Surrogate-model predictions

| compound | functional | remark | work of separation [J/m²] |
|---|---|---|---|
| hexagonal Mg(0001)/tetragonal NaMgAs(101) junction | ML-estimated r²SCAN+rVV10 | this method failed a lab check: work of separation | 0.5 |
| I4/mcm V5Si3(100) on Fm-3m NbN(100) | ML-estimated r²SCAN+rVV10 | - | 3.1 |
| orthorhombic YSi(010)/CsCl-type HoRh(100) junction | ML-estimated r²SCAN+rVV10 | - | 3.2 |
| CsCl-type VTc(111)/cubic BeSe(100) junction | ML-estimated r²SCAN+rVV10 | this method failed a lab check: work of separation | 2.3 |
| L12 ScRh3(111)/hexagonal Cr2AlC(0001) junction | ML-estimated r²SCAN+rVV10 | - | 5.5 |
| CoAl(110) coating on Zr-ended 211 MAX-structured Zr2SnC(0001) | ML-estimated r²SCAN+rVV10 | this method has passed no lab check, and failed one on pairs that react | 4.2 |
| body-centered cubic Ta(111)/hexagonal TiB2(10-12) junction | ML-estimated r²SCAN+rVV10 | - | 5.3 |
| cubic Mo3Si(100)/ζ-Fe2N-type W2C(111) junction | ML-estimated r²SCAN+rVV10 | - | 5 |
| P63/mmc Hf2S(0001) on Pa-3 RuS2(100) | ML-estimated r²SCAN+rVV10 | this method failed a lab check: work of separation | 3.6 |
| Im-3m Mo(110) on Pm-3n Mo3Ge(100) | ML-estimated r²SCAN+rVV10 | - | 4.6 |
| cubic MgAg(100)/zinc-blende BN(100) junction | ML-estimated r²SCAN+rVV10 | this method failed a lab check: work of separation | 2.3 |
| trigonal Ta2C(0001)/tetragonal Pd4Se(100) junction | ML-estimated r²SCAN+rVV10 | - | 5.2 |
| L12-ordered CuAu3(110)/orthorhombic Ag3PS4(100) junction | ML-estimated r²SCAN+rVV10 | this method failed a lab check: work of separation | 1.2 |
| Ce(111) coating on ζ-Fe2N-structured Mo2C(111) | ML-estimated r²SCAN+rVV10 | this method has passed no lab check, and failed one on pairs that react | 3.6 |
| L12-ordered CuAu3(100)/tetragonal Ti5Te4(110) junction | ML-estimated r²SCAN+rVV10 | - | 1.4 |
| tetragonal V3B2(201)/cubic La2O3(110) junction | ML-estimated r²SCAN+rVV10 | this method failed a lab check: work of separation | 1.8 |